In place of calculations or measurements, all entries below give a machine-learned model's estimate of what the named method would yield. Some random noise has been added.

The surrogate r2SCAN data give the segregation energy for Co at an interstitial site where V5Si3 (relaxed from COD 1539602) meets SiGe(001) (remark: an idealized interface) as -2.7 eV.
The predicted binding energy (energy released when two neutral defects form a neutral pair) for the Ti interstitial as a nearest neighbour of substitutional Bi in Ge, using surrogate HSE06, is 0.24 eV.
As for TiN(001) on ZrO2(100) (polar orthorhombic hafnia structure) with B at 7.0 atoms per nm² where the two meet (remark: not checked against measurements), the interfacial work of separation (both surfaces relaxed, impurity retained by the one that binds it more strongly) with surrogate r2SCAN comes out at about 1.63 J/m2.
The surrogate r2SCAN number for the dopant segregation energy of a single Ag interstitial where Mo2C (ζ-Fe2N type) meets SiGe(001) (remark: an idealized interface) is -2.2 eV.
The predicted relaxed separation energy per unit area for an interface holding a sheet density of 6.6e14 H atoms per cm² between Ru(0001) and rutile-type OsO2(110) (remark: not checked against measurements), using surrogate r2SCAN, is about 1.14 J/m2.
The surrogate HSE06 data give the pairwise binding energy for the nearest-neighbour pair of Na substituting for Ge and the Fe_Si substitutional defect in SiGe, ordered as zinc blende (the real alloy is random) (remark: all defects neutral) as about 1.67 eV.
For a system consisting of the VRh3 (relaxed from COD 1523066)/SiGe(001) heterointerface hosting a single B interstitial (remark: an idealized interface), the surrogate r2SCAN best-site segregation energy is about -3.05 eV.
